Estimates for ideal, clean interfaces

Fd-3m YIr2(100) on Pm-3m FeRh(110); estimated r2SCAN+rVV10; separation work: 3.94 J/m^2
Ac(111)/Ir2Si(001); estimated r2SCAN+rVV10; separation work: 3.57 J/m^2
I41md TaAs(001) on P21/c Ag2SiS3(001); estimated r2SCAN+rVV10 (remark: this method failed a lab check: work of separation); separation work: 2.15 J/m^2
Ta(100)/PrOCl(001); estimated r2SCAN+rVV10 (remark: this method failed a lab check: work of separation); separation work: 0.73 J/m^2
I41md NbP(001) on P-6m2 WC(11-20); estimated r2SCAN+rVV10; separation work: 4.32 J/m^2
CoPt(101)/ZrW2(111); estimated r2SCAN+rVV10; separation work: 5.34 J/m^2
R-3m BaNiF6(11-20) on I4/mmm Sr3Ti2O7(001); estimated r2SCAN+rVV10; separation work: 0.92 J/m^2
IrGe(001)/HfGe2(010); estimated r2SCAN+rVV10; separation work: 2.94 J/m^2
Ga(010)/diamond-structured C(110); estimated r2SCAN+rVV10 (remark: this method failed its lab check); ideal work of separation (W_sep): 3.19 J/m^2
Na(110) on SrVO3(110) (cubic perovskite structure); estimated r2SCAN+rVV10 (remark: this method has passed no lab check, and failed one on pairs that react); ideal work of separation (W_sep): 0.93 J/m^2
VP(10-10)/cubic TaN(100); estimated r2SCAN+rVV10; separation work: 2.34 J/m^2
Y2BiO2(001)/SnF3(100); estimated r2SCAN+rVV10 (remark: this method failed a lab check: work of separation); separation work: 3.35 J/m^2